Compound	Symmetry	Method	Vibrational free energy F_vib at T = 1000 K [meV/atom]
cubic Mg₄OSe₃	P4̄3m	ML-r²SCAN+rVV10	-331